## melt-quenched amorphous Si0.85Ba0.09B0.03Te0.03OxNy (N/(N+O) = 0.41)
ML-r2SCAN+rVV10 results
remark: a learned potential made the glass
formation energy: -2.11 eV/atom

## melt-quenched amorphous Ti0.31Si0.29Ga0.28Y0.12O1.8
ML-r2SCAN+rVV10 results
remark: a learned potential made the glass
formation energy: -2.94 eV/atom

## melt-quenched amorphous Ti0.52Ta0.33Si0.15O2.165
ML-r2SCAN+rVV10 results
remark: a learned potential made the glass
formation energy: -3.13 eV/atom

## melt-quenched amorphous B28Ga43H15O14 (mass density 2.380 g cm⁻³)
ML-r2SCAN+rVV10 results
remark: a learned potential made the glass
formation energy: -0.27 eV/atom

## melt-quenched amorphous Bi0.55Sr0.37Ti0.08O1.355
ML-r2SCAN+rVV10 results
remark: a learned potential made the glass
formation energy: -2.07 eV/atom

## melt-quenched amorphous Pb0.92Si0.08O1.08
ML-r2SCAN+rVV10 results
remark: a learned potential made the glass
formation energy: -1.43 eV/atom

## amorphous Si92Fe8 oxide
ML-r2SCAN+rVV10 results
remark: a learned potential made the glass
formation energy: -2.93 eV/atom

## melt-quenched amorphous Hf0.88Sc0.12OxNy (N/(N+O) = 0.24)
ML-r2SCAN+rVV10 results
remark: a learned potential made the glass
formation energy: -3.24 eV/atom